Rough figures, taken from calculations and perturbed at random

At the approximate HSE06 level, a scandium substitutional on hafnium next to a titanium substitutional on hafnium in ferroelectric orthorhombic hafnium dioxide shows a pairing energy (Sc_Hf⁻¹ + Ti_Hf⁰ -> (Sc_Hf–Ti_Hf)⁻¹, energy released on pairing) of 0.03 eV.